compound & space group & functional & remark & result \\
\hline
W2SiO6 & P21, #4 & ML-DFT (r2SCAN) & - & E_form -2.33 eV atom⁻¹ \\
orthorhombic Cu2MgSiS4(010)/orthorhombic Ag3PS4(100) stack & - & ML-r2SCAN+rVV10 & this method failed a lab check & work of separation (WoS) 0.49 J/m² \\